Estimates for ideal, clean interfaces

With ML-estimated r²SCAN+rVV10, we obtain for a Hf2Ge(112) (I4/mcm)/ErMg(110) (Pm-3m) stack a work per unit area to separate the interface into two free surfaces of 2.72 J/m^2.

With ML-estimated r²SCAN+rVV10, we obtain for Ba(110) on N-terminated Ta2N(11−21) (remark: this method has passed no lab check, and failed one on pairs that react) a reversible work per unit area to separate the interface into two free surfaces of 1.65 J/m^2.

Calculations on a Ge2Sb2Te5(0001) (P-3m1)/Li3P(10-10) (P6_3/mmc) stack with ML-estimated r²SCAN+rVV10 yield a work per unit area to separate the interface into two free surfaces of 0.41 J/m^2.

With ML-estimated r²SCAN+rVV10, we obtain for a CoPt(001) (P4/mmm)/V3Sn(100) (Pm-3n) stack a work per unit area to separate the interface into two free surfaces of 4.59 J/m^2.

With ML-estimated r²SCAN+rVV10, we obtain for a ScAl3(111) (Pm-3m)/Ca(111) (Fm-3m) stack a work per unit area to separate the interface into two free surfaces of 1.66 J/m^2.

Calculations on Ca(001) on NiSi(210) (MnP structure) with ML-estimated r²SCAN+rVV10 (remark: this method has passed no lab check, and failed one on pairs that react) yield a reversible work per unit area to separate the interface into two free surfaces of 2.47 J/m^2.

Calculations on a MoSi2(110) (I4/mmm)/Bi2O2Se(101) (I4/mmm) stack with ML-estimated r²SCAN+rVV10 (remark: this method failed a lab check: work of separation) yield a work per unit area to separate the interface into two free surfaces of 0.92 J/m^2.

With ML-estimated r²SCAN+rVV10, we obtain for a TbHg(100) (Pm-3m)/HfC(100) (Fm-3m) stack a work per unit area to separate the interface into two free surfaces of 2.4 J/m^2.

Calculations on a Sn(101) (I4_1/amd)/Ta2C(01-11) (P-3m1) stack with ML-estimated r²SCAN+rVV10 yield a work per unit area to separate the interface into two free surfaces of 2.36 J/m^2.

With ML-estimated r²SCAN+rVV10, we obtain for a NdCd(110) (Pm-3m)/BaTiO3(100) (P4mm) stack (remark: this method failed a lab check: work of separation) a work per unit area to separate the interface into two free surfaces of 2.43 J/m^2.

With ML-estimated r²SCAN+rVV10, we obtain for a Pa(110) (I4/mmm)/CuInSe2(110) (I-42d) stack (remark: this method failed a lab check: work of separation) a work per unit area to separate the interface into two free surfaces of 2.24 J/m^2.

With ML-estimated r²SCAN+rVV10, we obtain for a Fe4N(111) (Pm-3m)/PrMg2(111) (Fd-3m) stack a work per unit area to separate the interface into two free surfaces of 2.82 J/m^2.